According to ML-r2SCAN+rVV10, the ZrTe2–BiOBr monolayer interface has an energy per unit area to separate the interface into unrelaxed slabs of 0.21 J/m2.

At the ML-HSE06 + spin-orbit coupling level, an In0.875Ga0.125As/Al0.5625Ga0.4375As0.3125Sb0.6875 heterostructure, pseudomorphic on GaSb(001) (remark: this method failed a lab check) shows a band offset CBM(second layer) − CBM(first layer) of 1.15 eV.

According to an ML model of the study of adsorption in HSE06+D4 (starting from r2SCAN+rVV10's structures), the (131) surface of MgBe7Te8 (C2) has a ΔE_ads of H (HSE06-D4) of 1.14 eV.

According to ML-r2SCAN with HSE06's shift, amorphous TiZrNbOx (Ti:Zr:Nb = 47:35:18) (remark: a learned potential made the glass; this method failed a lab check) has a predicted Tauc band gap of 4.16 eV.

At the ML-r2SCAN+rVV10 level, Ni (111) on TiAl-terminated Ti3AlN (111) (remark: this method failed a lab check) shows a reversible work per unit area to separate the interface into two free surfaces of 5.24 J/m2.

According to ML-r2SCAN, TaNbVW intermetallic (F-43m, No. 216) has a predicted band gap of 0.00 eV.

At the ML-r2SCAN+rVV10 with HSE06 band edges level, LiPd (10-11)/BaSiO3 (001) (remark: this method failed a lab check) shows a barrier height ΦBn of 1.53 eV.

According to ML-r2SCAN+rVV10, Os (0001) on Si-terminated La2SiO5 (010) (remark: this method failed a lab check) has a reversible work per unit area to separate the interface into two free surfaces of 1.10 J/m2.